Machine-learning estimates, not calculations

ML-HSE06 predicts that a manganese atom occupying a hafnium site next to interstitial manganese in HfO2 [Pca21] (remark: shallow levels aren't counted) has a transition level above valence band (+5/+4) of 0.6 eV.
ML-HSE06 predicts that a Se_O substitution next to interstitial Cr in θ-Al2O3 (remark: shallow levels aren't counted) has a +2/+1 charge-state transition energy above the VBM of 2.74 eV.